Machine-learning estimates, not calculations

C (Fd-3m), nearest-neighbor pair of cadmium on the carbon site and substitutional arsenic on the carbon sublattice
functional: estimated HSE06
remark: shallow levels aren't counted
transition level above valence band (+1/0): 1.82 eV

monoclinic HfO2, single N interstitial directly beside P substituting for O
functional: ML-predicted HSE06
remark: shallow levels aren't counted
ε(+2/+1) measured down from the conduction band edge: 2.87 eV